Learned estimates of DFT results.

Formula  Space group  System  Method  Remark  Result
BaPtZnGa2  P4/nmm, No. 129  Pt_Zn + Zn_Pt antisite pair, charge: 0  ML-DFT (r2SCAN)  -  energy to exchange two nearby atoms 0.29 eV
InSbSe  Pm, No. 6  (10-1) slab  ML-r2SCAN+rVV10  -  ionization energy 5.28 eV
Ca2NiMn  P21/m, No. 11  (10-1) slab  ML-DFT (r2SCAN)  -  surface energy 0.61 J/m2
MoTe2(001) [P21/m]/Si3N4(10-10) [P63/m], lattice match 2  -  -  ML-r2SCAN+rVV10 with HSE06 band edges  this method failed a lab check  electron barrier 4.18 eV
La11InTl20O48  F222, No. 22  -  ML-hybrid DFT (HSE06)  -  formation energy -1.66 eV/atom
KYSe2  R-3m  -  ML-r2SCAN+rVV10  without LO-TO splitting  highest zone-center phonon frequency 205 cm-1
Rb2Ag8Sb7As3Se20  P-1, No. 2  -  ML-DFT (r2SCAN)  -  hole mass 1.49 m_e
LaScBi2Te3Se3  R-3m, No. 166  -  ML-r2SCAN+rVV10  -  formation energy -1.10 eV/atom
ScAl3 in contact with SiGe(110)  -  -  ML-r2SCAN with HSE06 band edges  this method failed a lab check  electron barrier 0.56 eV
Sb4BaO9  P2/c, No. 13  -  ML-DFT (r2SCAN)  -  electronic permittivity by r2SCAN 4.24
GaAs0.0625Sb0.9375/Zn0.5Mg0.5Se0.625Te0.375 on InP(110)  -  -  ML-HSE06+SOC  this method failed a lab check  electron barrier from the first layer into the second 0.14 eV
Ti4GaB7  Cmcm, No. 63  (001) slab  ML-DFT (r2SCAN)  -  work function 4.47 eV
fcc Zn  -  dilute solid solution of arsenic  ML-DFT (r2SCAN)  -  heat of solution from its element 0.72 eV
P21/c MoO2(100) on P63/mmc BN(0001), fit 2  -  -  ML-r2SCAN+rVV10  this method failed a lab check  work of separation 0.38 J/m²
CuSnS2  Cmce, No. 64  -  ML-r2SCAN+U+rVV10  -  predicted band gap 0.00 eV
BaRe3N6  P-62m, No. 189  Re_Ba + Ba_Re antisite pair, charge: 0  ML-DFT (r2SCAN)  -  energy to exchange two nearby atoms 7.87 eV